Estimated by a model fitted to DFT

{"formula": "baddeleyite-type hafnium dioxide", "case": "complex formed by substitutional Zr on the Hf site and a Hf self-interstitial", "xc": "ML-predicted DFT-HSE06", "remark": "shallow levels aren't counted", "(4+/3+) defect level above the top of the valence band [eV]": 3.37}